Predictions of a model fitted to DFT for known or invented materials (not simulated directly):

IrCo2Al5 in I4/mmm, neutral vacancy on the Co sublattice (V_Co), Co-rich conditions by ML-r2SCAN → ΔEf 0.88 eV